Estimated by a model fitted to DFT

## germanium, interstitial F atom adjacent to a single Sn atom replacing Ge
ML-estimated HSE06 results
stabilization energy of the pair in Sn_Ge(0) + F_i(+1) → Sn_Ge–F_i(+1): -0.02 eV

## cubic BN, interstitial Pd in the +1 charge state
surrogate r2SCAN results
migration barrier: 1.16 eV

## zinc-blende SiGe [F-43m], platinum atom occupying a silicon site paired with a zinc atom occupying a silicon site, an ordered alloy
ML-estimated HSE06 results
remark: shallow levels aren't counted
(-2/-3) level measured from the valence band maximum: 1.02 eV

## tungstenite (WS2) [P63/mmc], W monovacancy paired with the Be interstitial at nearest-neighbour distance
ML-predicted HSE06 results
remark: shallow levels aren't counted
E(-1/-2) − E_VBM: 1.35 eV

## Ga2O3 [C2/m], Si hopping via vacancies, β-phase, on O's site, paired with a vacancy of O, charge +2
surrogate r2SCAN results
energy barrier for diffusion (excluding formation): 2.35 eV

## monoclinic HfO2 [P21/c], nearest-neighbour pair of As occupying one O site and Ta on the Hf sublattice
surrogate HSE06 results
binding energy of the complex formed via As_O(-1) + Ta_Hf(-1) → As_O–Ta_Hf(-2): 0.44 eV

## cubic Y2O3 [Ia-3], nearest-neighbour configuration of Ca occupying one Y site and a single In atom replacing Y
ML-estimated HSE06 results
remark: shallow levels aren't counted
+1/0 charge-state transition energy above the VBM: 0.52 eV

## monoclinic ZrO2 [P21/c], B atom occupying a Zr site next to substitutional P on the O sublattice
ML-HSE06 results
remark: shallow levels aren't counted
transition level above valence band (+7/+6): 0.09 eV

## HfZrO4 [Pc], substitutional In on the Zr site and the In-on-Hf substitution on neighbouring sites, an ordered alloy
ML-predicted HSE06 results
neutral binding energy: 0.76 eV

## GaP [F-43m], interstitial cobalt diffusion, zinc-blende, charge +3
ML-predicted r2SCAN results
kinetic barrier to long-range diffusion: 1.09 eV

## tetragonal SrTiO3, Mg substituting for Sr and substitutional Li on the Sr site on neighbouring sites
estimated HSE06 results
remark: shallow levels aren't counted
transition level for +1/-1 relative to the VBM: 0.41 eV

## A-La2O3, C at a site normally held by La next to Ca on the La sublattice
surrogate HSE06 results
binding energy (Fermi level at mid-gap): 0.42 eV

## 3C-SiC [F-43m], Pd on C's site next to interstitial vanadium (V, which isn't a vacancy)
ML-predicted HSE results
remark: shallow levels aren't counted
acceptor level (0/−) above Ev: 2.04 eV

## cuprite Cu2O, Br_int, q = +1
ML-predicted r2SCAN results
migration energy: 0.69 eV

## rutile SnO2, Se substituting for O next to a Zn_Sn substitution
estimated HSE06 results
remark: shallow levels aren't counted
energy of the +5/+4 transition above the valence band top: 0.04 eV

## diamond cubic Si, Pd replacing a Si atom paired with a Zn atom occupying a Si site
ML-predicted HSE06 results
remark: shallow levels aren't counted
transition level above valence band (0/-1): 0.93 eV

## ZrN [Fm-3m], vacancy-mediated Sb diffusion, rock-salt, on Zr's site, paired with a vacancy of Zr
estimated r2SCAN results
migration barrier: 3.38 eV

## zinc-blende InP [F-43m], O_P-Ti_In complex
ML-estimated HSE06 results
E_B (neutral): 0.61 eV

## diamond, extra, interstitial fluorine atom paired with a hydrogen interstitial
ML-HSE06 results
binding energy for all-neutral constituents: 4.17 eV

## anatase TiO2, Sc at a site normally held by Ti as a nearest neighbour of Mg occupying one Ti site
estimated HSE06 results
remark: shallow levels aren't counted
distance of the -1/-3 level below the conduction band: 2.29 eV

## GaSb [F-43m], Ta migration by the interstitial mechanism, zinc-blende, charge +1
surrogate r2SCAN results
activation energy for migration: 1.34 eV

## β-Si3N4, Sr_Si substitutional defect immediately neighbouring a single Si vacancy
estimated HSE06 results
remark: shallow levels aren't counted
-3/-4 charge-state transition energy above the VBM: 3.44 eV

## SiO2, interstitial Nb atom with charge +2, α-quartz
ML-HSE06 results
activation energy for migration: 0.61 eV

## wurtzite GaN, Cl interstitial next to the Ga vacancy
surrogate HSE06 results
remark: shallow levels aren't counted
transition level above valence band (0/-1): 1.45 eV

## 2H-AlN, extra, interstitial H atom beside a Cl_i interstitial
estimated HSE06 results
energy gain upon Cl_i(-1) + H_i(-1) → Cl_i–H_i(-2): -0.03 eV

## α-Al2O3, nearest-neighbour configuration of the Cr interstitial and C substituting for Al
ML-estimated HSE06 results
binding energy, neutral complex from neutral partners: 3.75 eV

## rhombohedral perovskite LaAlO3, nearest-neighbour pair of a single Re atom replacing Al and one In atom in place of a host Al atom
surrogate HSE06 results
remark: shallow levels aren't counted
0/-1 level, VBM-referenced: 4.64 eV

## CuAu-I ordered InGaAs2 [P-4m2], Al_In-B_In pair, an ordered alloy
ML-predicted HSE06 results
pair binding energy (Al_In(0) + B_In(0) → Al_In–B_In(0)): -0.11 eV

## HfSiO4 [I41/amd], Y at a Hf site next to a Si vacancy
surrogate HSE06 results
charge-conserving binding energy for Y_Hf(-1) + v_Si(+2) → Y_Hf–v_Si(+1): 1.22 eV

## wurtzite ZnO, In_int [+3]
ML-estimated r2SCAN results
migration energy: 1.16 eV

## zinc-blende GaAs, As_Ga-K_i complex
estimated HSE06 results
binding energy for E_F pinned at the valence band's top: -0.63 eV

## rock-salt MgO, complex of an interstitial Cl atom and substitutional B on the Mg site at nearest-neighbour separation
ML-predicted HSE06 results
remark: shallow levels aren't counted
0/-2 thermodynamic level (from VBM): 6.32 eV